{"formula": "CaUO2(CO3)2", "sg": "P-1, no. 2", "xc": "ML-DFT-r2SCAN", "stiffness matrix element C12 [GPa]": 34}
{"formula": "Y2RuRhZn", "sg": "Imm2, no. 44", "xc": "ML-DFT-r2SCAN", "DOS at E_F [per eV per atom]": 0.524}
{"formula": "Ba3AsP", "sg": "P21/c", "xc": "ML-r²SCAN+rVV10", "stiffness matrix element C11 [GPa]": 49}
{"formula": "LiBi3Se2", "sg": "R-3m, no. 166", "xc": "ML-r²SCAN+rVV10", "E [GPa]": 42.0}